formula  symmetry  case  theory  remark  result
junction between AlGaAs (Al fraction 0.625) and CdMgS (Cd fraction 0.625) on a (001) In₀.₅₆₂₅Al₀.₄₃₇₅P substrate  -  -  ML-HSE06 + SOC  this method failed a lab check  conduction-band edge of Cd₀.₆₂₅Mg₀.₃₇₅S above that of Al₀.₆₂₅Ga₀.₃₇₅As -0.67 eV
TiScN2  R-3m  (10-14) surface  an ML model of the study of adsorption in HSE06 (starting from r2SCAN's structures)  -  hybrid-DFT (HSE06) adsorption energy for *S -0.55 eV
Fe3Ir2  I4/mmm  (100) surface  an ML model of the study of adsorption in HSE06 (starting from r2SCAN's structures)  -  E_ads of CO (HSE06) -2.22 eV
AgCd2AlTe4  I-42m  Cr on Al's site  ML-r2SCAN+rVV10 with HSE06 band edges  further charges may be stable  ε(1+/0) − Ev 0.32 eV